Properties predicted by machine learning (not calculations):

ML-r²SCAN gives hexagonal RhBa3O5 in P63/mcm, no. 193 an energy of cohesion of 5.1 eV per atom. ML-r²SCAN+rVV10 predicts that trigonal Sb3AlTe6 in P3m1, no. 156 has an energy of cohesion of 2.9 eV per atom. ML-r²SCAN+rVV10 predicts that monoclinic lithium orthovanadate (Li3VO4) in C2/c, no. 15 has an energy of cohesion of 5.2 eV per atom. ML-r²SCAN gives rhombohedral V16Ti12C19 in R3m, no. 160 an energy of cohesion of 6.6 eV per atom. ML-r²SCAN gives tetragonal Ni6Zr3Mn in P-4, no. 81 an energy of cohesion of 5.2 eV per atom. ML-r²SCAN+rVV10 predicts that hexagonal Sn3PtCa3Sb2 in P-62m, no. 189 has an energy of cohesion of 4.0 eV per atom. ML-r²SCAN predicts that Ca3ZnO4 in P-1 has an energy of cohesion of 5.1 eV per atom. ML-r²SCAN predicts that monoclinic Bi4PbSi5O18 in Pm, no. 6 has an energy of cohesion of 5.3 eV per atom. ML-r²SCAN gives HfNbSnB in P-3m1 an energy of cohesion of 6.1 eV per atom. ML-r²SCAN gives tetragonal Ni5HfSc4 in P4/mmm, no. 123 an energy of cohesion of 5.0 eV per atom. ML-r²SCAN gives tetragonal Pt6NbHf in P4/mmm, no. 123 an energy of cohesion of 6.7 eV per atom. ML-r²SCAN gives monoclinic Zn11ScSr in C2/m, no. 12 an energy of cohesion of 1.9 eV per atom. ML-r²SCAN gives anti-PbCl2-type cesium sulfide an energy of cohesion of 2.7 eV per atom. ML-r²SCAN+rVV10 gives hexagonal Sc4PTb3 in P63/mmc, no. 194 an energy of cohesion of 4.6 eV per atom. ML-r²SCAN predicts that ZrTa4AlCu3Ir4Ru3 in F-43m has an energy of cohesion of 6.8 eV per atom. ML-r²SCAN predicts that La7Rh2O2 in Imm2 has an energy of cohesion of 5.4 eV per atom.